{"formula": "Ba4Mg5Sc13Ag2", "sg": "Pmmm", "xc": "ML-r2SCAN", "shear modulus [GPa]": 18.8}